Properties predicted by machine learning (not first-principles results).

TiIrAl (F-43m) by ML-r2SCAN → static k value 34
GeAsF5 (C2) by ML-r2SCAN and r2SCAN+rVV10 → static k value 9
LaCrO3 (Imma) by ML-r2SCAN0 → static k value 21
SrZnS2 (P-4m2) by ML-r2SCAN and r2SCAN+rVV10 → static k value 12
K2Se (Fm-3m) by ML-r2SCAN and r2SCAN+rVV10 → static k value 5.3
Y2NiPbO6 (P21/c) by ML-r2SCAN+U and HSE06 → static k value 19
AuAlCr4Se8 (P21/c) by ML-r2SCAN and HSE06 → static k value 13
Ge5WO13 (P21/c) by ML-HSE06 → static k value 20
RbTaTeO6 (Imma) by ML-r2SCAN+U and PBEsol+U → static k value 22
CaScCH (P63mc) by ML-r2SCAN → static k value 24
Hg3Ta4O12 (R3m) by ML-r2SCAN → static k value 96
BaSr2Np3O9 (P1) by ML-r2SCAN+U and HSE06 → static k value 22
Rb3LaO3 (P213) by ML-r2SCAN → static k value 10
LiHg2Ni4AlO8 (P2/m) by ML-r2SCAN+U and HSE06 → static k value 11
Tl2SrTe2 (R-3m) by ML-r2SCAN → static k value 18
BaPt2O5 (C2/c) by ML-r2SCAN → static k value 12
Rb3AgMo2O8 (P-3m1) by ML-r2SCAN and r2SCAN+rVV10 → static k value 9
Tl3Ce2PuS6 (C2/m) by ML-r2SCAN and r2SCAN+rVV10 → static k value 19
Sr3Cd3(TeO6)(PO4)2 (P3m1) by ML-r2SCAN → static k value 13
CaMoO4 (P21/c) by ML-r2SCAN → static k value 9
BeTiGeO5 (Pnma) by ML-r2SCAN → static k value 14
Ra3MnTa2O9 (P-3m1) by ML-r2SCAN+U+rVV10 and HSE06 → static k value 35
BaNaSeF (Cmme) by ML-r2SCAN → static k value 10
Ba9Mn7O21 (R-3c) by ML-r2SCANh → static k value 17
Tl3Zn4HS4F4 (P-3m1) by ML-r2SCAN and PBEsol+U → static k value 18
Tl2AgAuHfTe4 (P-1) by ML-r2SCAN → static k value 30
Zn2I5F (P21/m) by ML-r2SCANh → static k value 7
AgFeSiO4 (R3c) by ML-r2SCAN → static k value 7
NiWB2O7 (P1) by ML-PBEsol+U → static k value 12
Ag6Hf6HCl18 (P1) by ML-r2SCAN and HSE06 → static k value 8
CuBeAlO3 (R3m) by ML-r2SCAN+U and HSE06 → static k value 8
Rb2Al2O(BO3)2 (P321) by ML-r2SCAN+U, with HSE06's ε∞ → static k value 5.5